La₄PdZn in I422, tetragonal was studied in ML-DFT-r2SCAN, where its 66 component of the elastic stiffness tensor in Voigt notation equals 11 GPa.

SrNi(SeO3)2 in C2/c was studied in ML-DFT-r2SCAN, where its 66 component of the elastic stiffness tensor in Voigt notation equals 19 GPa.

Within ML-r2SCAN+rVV10, Ba₃AsSn in Pm, monoclinic is found to have a 66 component of the elastic stiffness tensor in Voigt notation of 15 GPa.

La₂Zn₉Pd₂Pt₂ in C2/m, monoclinic was studied in ML-DFT-r2SCAN, where its 66 component of the elastic stiffness tensor in Voigt notation equals 32 GPa.